Note: every value here is a machine-learned estimate of the named method's result; none was calculated or measured. Some random noise has been added.

For Mg substituting for Si as a nearest neighbour of one Ga atom in place of a host Si atom in SiGe, ordered as zinc blende (the real alloy is random) (remark: all defects neutral), the defect-pair binding energy at the estimated HSE06 level of theory is about 0.7 eV.
Using estimated HSE06, we find that the attachment energy (one extra neutral interstitial joining a neutral cluster, positive if bound) for the H interstitial held at a cluster of one Sn substituted next to a vacancy in silicon is 2.4 eV.
Method: estimated HSE06; property: incremental interstitial binding energy; structure: the vacancy-centred Si3V cluster in Ge (Fd-3m) with an extra S atom between lattice sites attached (remark: all defects neutral); value: 3.6 eV.
For the 1NN complex of the Ta_i defect with the B interstitial in Si, the estimated HSE06 neutral-pair binding energy is about 1.6 eV.
For a system consisting of interstitial vanadium bound to a vacancy decorated with three P on adjacent substitutional sites in Si (Fd-3m), the estimated HSE06 attachment energy (one extra neutral interstitial joining a neutral cluster, positive if bound) is 2.7 eV.
The defect-pair binding energy that estimated HSE06 assigns to the Ta interstitial next to the C_i defect in Ge (Fd-3m) (remark: all defects neutral) is 1.9 eV.
Applied to N on the Si sublattice paired with the Si vacancy at nearest-neighbour distance in SiGe, estimated HSE06 gives the binding energy (drop in energy from two distant neutral defects to one neutral pair) as about 0.98 eV.
In estimated HSE06, the pair binding energy associated with an extra W atom between lattice sites as a nearest neighbour of Te on the Si sublattice in silicon (remark: all defects neutral) is 0.4 eV.
Estimated HSE06 puts the neutral-pair binding energy (positive when the pair is more stable than its separate neutral parts) for the first-neighbour pair formed by an extra S atom between lattice sites and an interstitial Al atom in Si (Fd-3m) at about 1.3 eV.
In the case of a single Se atom replacing Ge immediately neighbouring Sc on the Ge sublattice in SiGe, ordered as zinc blende (the real alloy is random), the pair binding strength (energy by which the neutral pair lies below its separate neutral constituents) from estimated HSE06 is 1.07 eV.
Modelling SiGe with H at an interstitial site sitting right next to a single Sc atom replacing Si with estimated HSE06, one finds that the pair binding energy (neutral charge states, negative if unbound) is 1.6 eV.
What does estimated HSE06 give for the binding energy (cost of moving the two defects far apart, all species neutral) of a complex of Na at an interstitial site and a single P atom replacing Ge at nearest-neighbour separation in Ge? 0.8 eV.
Turning to Mn on the Si sublattice next to one Na atom in an interstitial position in SiGe, the estimated HSE06 pair binding energy (energy of the isolated neutral defects minus that of the neutral pair) amounts to 1.7 eV.
For a system consisting of a vacancy whose nearest neighbours include one C in germanium with one Ag atom in an interstitial position attached (remark: all defects neutral), the estimated HSE06 stepwise interstitial binding energy is 4.5 eV.
